{"formula": "Sr2AlGe", "sg": "P21/m, No. 11", "xc": "ML-r2SCAN", "E_form [eV atom⁻¹]": -0.52}
{"formula": "KAg3O4", "sg": "Pm-3n, No. 223", "xc": "ML-r2SCAN", "elastic shear modulus [GPa]": 32.9}
{"formula": "amorphous SiO2/HfO2 gate stack with 10.9×10¹⁴ cations/cm² in its 50% Na–50% Lu oxide dipole layer", "xc": "ML-r2SCAN", "remark": "a learned potential made the glass; this method failed a lab check; the HfO2 is largely crystalline", "shift in threshold voltage [V]": -1.021}
{"formula": "YTiSn", "sg": "P4/nmm, No. 129", "xc": "ML-r2SCAN", "E_form [eV atom⁻¹]": -0.65}
{"formula": "Sb44Ga9Nb19Sc28 glass", "xc": "ML-r2SCAN+rVV10", "remark": "a learned potential made the glass", "dens. [g/cm³]": 5.96}
{"formula": "Y3Pt7Au2(11-26) surface", "sg": "R-3m, No. 166", "xc": "ML-r2SCAN+rVV10", "surface energy per unit area [J/m2]": 1.77}
{"formula": "GeSn (12.5% Sn)/SiGe (34.375% Ge) heterojunction, (110) orientation, at the in-plane lattice constant of InP", "xc": "ML-HSE06 with spin–orbit coupling", "remark": "this method failed a lab check", "conduction band offset Ec(Si0.65625Ge0.34375) − Ec(Ge0.875Sn0.125) [eV]": -0.01}
{"formula": "low-temperature tetragonal (LTT) Nd2NiO4", "xc": "ML-HSE06", "remark": "4f levels left out", "predicted energy band gap [eV]": 3.44}
{"formula": "GaAs0.6875P0.3125/Ge0.875Sn0.125 on GaAs(110)", "xc": "ML-HSE06 with spin–orbit coupling", "remark": "this method failed a lab check", "conduction band offset Ec(Ge0.875Sn0.125) − Ec(GaAs0.6875P0.3125) [eV]": -0.31}
{"formula": "Sr2ZrO4", "sg": "I4/mmm, No. 139", "case": "vacancy-mediated oxygen self-diffusion, ion charge: -2, path: the easiest", "xc": "ML-HSE06 on a learned potential's paths", "migration energy barrier [eV]": 0.48}
{"formula": "PbHf0.75Sn0.25O3/LaAl0.25Y0.75O3 heterojunction, (001) orientation, at the in-plane lattice constant of La0.5Y0.5LuO3", "xc": "an ML model of a dielectric-dependent hybrid with spin–orbit coupling", "remark": "this method failed a lab check", "valence band offset Ev(PbHf0.75Sn0.25O3) − Ev(LaAl0.25Y0.75O3) [eV]": 0.52}
{"formula": "Ba11Sr4LaO16", "sg": "I4/mmm, No. 139", "xc": "ML-r2SCAN", "predicted energy band gap [eV]": 0.00}
{"formula": "93GeO2-7Al2O3 glass (mol%)", "xc": "ML-r2SCAN", "remark": "a learned potential made the glass", "static relative permittivity": 5.92}
{"formula": "InGaSb (6.25% In)/indium arsenide heterojunction, (001) orientation, at the in-plane lattice constant of InP0.5625Sb0.4375", "xc": "ML-HSE06 with spin–orbit coupling", "remark": "this method failed a lab check", "conduction band offset Ec(InAs) − Ec(In0.0625Ga0.9375Sb) [eV]": -0.79}
{"formula": "Mg3Ni2Al", "sg": "Fd-3m, No. 227", "xc": "ML-r2SCAN", "E_form [eV atom⁻¹]": -0.29}
{"formula": "ScNi5 contact on silicon (100)", "xc": "ML-r2SCAN", "areal energy density of the interface [J/m2]": -0.94}
{"formula": "Sb7Si6Se87 glass", "xc": "ML-r2SCAN+D3", "remark": "a learned potential made the glass", "predicted band gap (tail states excluded) [eV]": 1.51}
{"formula": "CdFeC", "sg": "P4/nmm, No. 129", "xc": "ML-r2SCAN+rVV10", "elastic shear modulus [GPa]": 57}
{"formula": "Sr10Mn6O21", "sg": "P-1", "xc": "ML-r2SCAN+U", "effective mass of a hole (m*h) [m_e]": 8.6}
{"formula": "Cs2Rb3NaTa2O8", "sg": "R3, No. 146", "xc": "ML-PBE0", "predicted energy band gap [eV]": 5.88}
{"formula": "bismuth (0001)–lanthanum phosphate (001) (monazite type) interface", "xc": "ML-r2SCAN+rVV10 with HSE06 band edges", "n-type barrier height [eV]": 3.25}
{"formula": "SrSn2O6(0001) surface", "sg": "P63/mcm, No. 193", "case": "from the bulk band edges", "xc": "ML-r2SCAN", "ionization potential [eV]": 4.48}
{"formula": "Ba3PtZrSe3S3", "sg": "Cc, No. 9", "xc": "ML-r2SCAN+rVV10", "bulk modulus B [GPa]": 45.0}
{"formula": "Tl2HgS4(100) surface", "sg": "I-4, No. 82", "xc": "ML-r2SCAN+rVV10", "surface energy per unit area [J/m2]": 0.39}
{"formula": "Nd6TmS8", "sg": "Fm-3m, No. 225", "xc": "ML-r2SCAN", "electron-phonon resistivity at 300 K [micro-ohm cm]": 26.3}
{"formula": "non-crystalline As18Ta82", "xc": "ML-r2SCAN with HSE06's shift", "remark": "a learned potential made the glass; this method failed a lab check", "predicted optical band gap (Tauc) [eV]": 2.85}
{"formula": "amorphous Nb66Ga34 oxide", "xc": "ML-r2SCAN with HSE06's shift", "remark": "a learned potential made the glass; this method failed a lab check", "predicted optical band gap (Tauc) [eV]": 4.33}
{"formula": "Mn2ZnAs2", "sg": "P42/nmc, No. 137", "case": "Se_As defect", "xc": "ML-r2SCAN with HSE06 band edges", "remark": "further charges may be stable", "ε(0/1−) − Ev [eV]": 1.11}
{"formula": "bilayer FeSiTe3", "xc": "ML-r2SCAN+rVV10", "remark": "this method failed a lab check", "work of separation W_sep [J/m2]": 0.293}
{"formula": "RbNTe", "sg": "Amm2, No. 38", "xc": "ML-r2SCAN+rVV10", "effective mass of a hole (m*h) [m_e]": 0.73}
{"formula": "Zn4Au5Al", "sg": "P4/mmm, No. 123", "xc": "ML-r2SCAN", "plasma frequency [eV]": 8.35}
{"formula": "Na2BaPbV2O8", "sg": "Pc", "xc": "ML-DD-RSH-CAM with spin-orbit coupling", "predicted energy band gap [eV]": 5.91}